Rough figures, taken from calculations and perturbed at random.

The table lists the approximate HSE06 + spin-orbit coupling conduction-band offset (GaSb minus Al0.5625Ga0.4375Sb) for Al0.5625Ga0.4375Sb/GaSb on InAs(001) as about -0.5 eV.
The approximate dielectric-dependent hybrid + spin-orbit coupling number for the conduction-band offset (YInO3 minus SrZrO3) of the SrZrO3–YInO3 heterointerface, strained to SrZrO3 (001) (remark: this method failed a lab check: barrier for electrons) is about -0.61 eV.
This section concerns β-AlGaO3/β-Al0.75In0.25GaO3 on β-Ga2O3(−201), whose conduction-band offset (β-Al0.75In0.25GaO3 minus β-AlGaO3) in approximate dielectric-dependent hybrid + spin-orbit coupling is about -0.30 eV.
In the approximate HSE06 + spin-orbit coupling description of the GaSb–In0.125Ga0.875As0.25Sb0.75 heterointerface, strained to GaSb (001), the conduction-band offset (In0.125Ga0.875As0.25Sb0.75 minus GaSb) is -0.37 eV.
The approximate HSE06 + spin-orbit coupling functional places the conduction-band offset (Mg0.125Cd0.125Zn0.75O minus Mg0.25Zn0.75O) for the MgxZn1−xO (x = 0.25)–Mg0.125Cd0.125Zn0.75O heterointerface, strained to GaN (10−10) at -0.48 eV.
For the conduction-band offset (Zn0.125Mg0.875S minus MgS) of the MgS–ZnxMg1−xS (x = 0.125) heterointerface, strained to ZnSe (001), approximate HSE06 + spin-orbit coupling yields about -0.1 eV.
For the BaHfxGe1−xO3 (x = 0.25)–NaxAg1−xNbO3 (x = 0.5) heterointerface, strained to BaHf0.25Ge0.75O3 (001) (remark: this method failed a lab check: barrier for electrons), approximate dielectric-dependent hybrid + spin-orbit coupling gives the conduction-band offset (Na0.5Ag0.5NbO3 minus BaHf0.25Ge0.75O3) as about -0.6 eV.
We report the approximate HSE06 + spin-orbit coupling conduction-band offset (AlAs0.375Sb0.625 minus InP) for InP/AlAs0.375Sb0.625 on InP(001) as 0.53 eV.
Approximate HSE06 + spin-orbit coupling predicts the conduction-band offset (AlAs0.6875Sb0.3125 minus In0.6875Ga0.3125P) for the InxGa1−xP (x = 0.6875)–AlAs1−xSbx (x = 0.3125) heterointerface, strained to AlAs0.6875Sb0.3125 (001) to be 0.4 eV.
We consider the Al0.6875Ga0.3125As0.5625Sb0.4375–InxAl1−xAs (x = 0.0625) heterointerface, strained to InP (001), for which the approximate HSE06 + spin-orbit coupling conduction-band offset (In0.0625Al0.9375As minus Al0.6875Ga0.3125As0.5625Sb0.4375) is about -0.47 eV.
Density functional theory with approximate HSE06 + spin-orbit coupling puts the conduction-band offset (Si0.46875Ge0.53125 minus Si0.75Ge0.15625Sn0.09375) for Si0.75Ge0.15625Sn0.09375/Si0.46875Ge0.53125 on Si0.75Ge0.25(110) at 0.2 eV.
The approximate HSE06 + spin-orbit coupling result for the conduction-band offset (InAs minus In0.1875Ga0.8125Sb) of the InxGa1−xSb (x = 0.1875)–InAs heterointerface, strained to GaSb (110) is about -0.83 eV.
When Al0.75Ga0.25As0.5P0.5/In0.0625Al0.9375As0.9375P0.0625 on GaAs0.875P0.125(001) is treated with approximate HSE06 + spin-orbit coupling, the conduction-band offset (In0.0625Al0.9375As0.9375P0.0625 minus Al0.75Ga0.25As0.5P0.5) is about -0.05 eV.
Method: approximate dielectric-dependent hybrid + spin-orbit coupling; property: conduction-band offset (LaSc0.5Lu0.5O3 minus PbHf0.75Sn0.25O3); structure: the PbHfxSn1−xO3 (x = 0.75)–LaScxLu1−xO3 (x = 0.5) heterointerface, strained to PbHf0.75Sn0.25O3 (001) (remark: this method failed a lab check: barrier for electrons); value: about 2.3 eV.
In this work, the conduction-band offset (InSb minus Cd0.875Mg0.125Se0.25Te0.75) for the Cd0.875Mg0.125Se0.25Te0.75–InSb heterointerface, strained to InSb (110) (remark: this method failed a lab check: barrier for electrons) at the approximate HSE06 + spin-orbit coupling level is about -0.42 eV.
For the conduction-band offset (In0.4375Al0.5625P minus GaAs0.9375P0.0625) for the GaAs1−xPx (x = 0.0625)–InxAl1−xP (x = 0.4375) heterointerface, strained to GaAs (001), the approximate HSE06 + spin-orbit coupling value is about -0.3 eV.
